Predictions of a model fitted to DFT for possibly hypothetical materials.

With ML-r²SCAN, we obtain for Fr₂RbGaF₆ (Fm3̄m, no. 225) an effective mass of electrons of 0.42 m0.
Calculations on Ge23H14O (P-1) with ML-r2SCAN+rVV10 yield an effective mass of electrons of 0.40 m0.
Calculations on Ba2YPaO6 (Fm-3m) with ML-r2SCAN+rVV10 yield an effective mass of electrons of 16.9 m0.
Calculations on Ba₃Lu₂Zn₅O₁₁ (F4̄3m, no. 216) with ML-r2SCAN+U yield an effective mass of electrons of 0.38 m0.
With ML-r2SCAN+rVV10, we obtain for CsLaSiSe₄ (P2₁, no. 4) an effective mass of electrons of 1.46 m0.
With ML-r²SCAN, we obtain for Na₂BaTa₂O₇ (Cmcm, no. 63) an effective mass of electrons of 0.53 m0.
With ML-r2SCAN+U, we obtain for Ba₂NiZrO₆ (Fm3̄m, no. 225) an effective mass of electrons of 0.77 m0.
With ML-r2SCAN+rVV10, we obtain for Ag(PF₆)₂ (P1̄, no. 2) an effective mass of electrons of 17.6 m0.
With ML-r2SCAN+rVV10, we obtain for TlYS₂ (R3̄m, no. 166) an effective mass of electrons of 0.95 m0.
With ML-r²SCAN, we obtain for Li2TiS3 (Fddd) an effective mass of electrons of 1.12 m0.
Calculations on NiMoO₄·H₂O (C2/c, no. 15) with ML-r2SCAN+U yield an effective mass of electrons of 4.2 m0.
Calculations on Cs2BaPa2O7 (I4/mmm) with ML-r²SCAN yield an effective mass of electrons of 18.8 m0.